None of the values below was calculated or measured; each is a machine-learned estimate of what the named method would yield. Some random noise has been added.

Turning to Al(111)/B-ended TaB2(0001) (aluminium diboride structure) with 5.2 atoms of Mg per square nanometre between film and substrate (remark: not checked against measurements), the ML-r2SCAN interfacial work of separation (both surfaces relaxed, impurity retained by the one that binds it more strongly) amounts to 1.3 J/m².
When an overlayer of Ag(111) on rutile-type IrO2(110) with C at a coverage of 1 ML at the buried interface (remark: this method has passed no lab check, and failed one on pairs that react) is treated with ML-r2SCAN+rVV10, the work of separation is 0.83 J/m2.
Our ML-r2SCAN estimate of the relaxed separation work for the Ni(111)-on-KTaO3(110) (cubic perovskite structure) interface carrying C at a coverage of 0.17 ML (remark: not checked against measurements) is 0.89 J/m2.
According to ML-r2SCAN, the relaxed separation energy per unit area for TiAl(101)/delafossite-type PtCoO2(01-12) with S at a dose of 1.2e15 cm^-2 between film and substrate (remark: not checked against measurements) equals 0.29 J/m2.
Modelling the Sr(001)-on-rock salt-type TiC(001) interface carrying a sheet density of 1.3e15 Mg atoms per cm² (remark: this method has passed no lab check, and failed one on pairs that react) with ML-r2SCAN+rVV10, one finds that the relaxed work of separation (cost per unit area of detaching the film, with the impurity on the more favourable face) is 1.2 J/m².
